Rough figures, taken from calculations and perturbed at random.

With approximate r²SCAN, the relative energy of the most stable configuration found at 4.7 Å separation (q = -2, closest pair set to zero) for lithium substituting for zinc complexed with nitrogen substituting for selenium (Li_Zn–N_Se) in zinc-blende ZnSe (F-43m) is -0.13 eV.
In approximate HSE06, the metastable (2-/3-) charge transition level above the VBM associated with lanthanum substituting for hafnium complexed with strontium substituting for hafnium (La_Hf–Sr_Hf) in ferroelectric orthorhombic HfO2 is about 1.7 eV.
Checked the approximate r²SCAN (VASP, relaxed) electron Schottky barrier shift ΔφBn for Ga_Si at the a-Ti0.50(Si,Ge)0.50/Si0.5Ge0.5 contact (sample 1, plane 4, site 1, neighbours: 2 Ge, 2 Si) and got about 0.8 eV.
Method: approximate HSE06; property: binding energy Eb for neutral defects (positive = bound); structure: substitutional arsenic complexed with substitutional nitrogen (As_Ge–N_Ge) in diamond-cubic Ge (Fd-3m); value: 2.34 eV.
The table lists the approximate r²SCAN relative energy of the most stable configuration found at 4.79 Å separation (q = -2, closest pair set to zero) for nitrogen substituting for oxygen complexed with strontium substituting for lanthanum (N_O–Sr_La) in hexagonal La2O3 (P-3m1) as -0.20 eV.
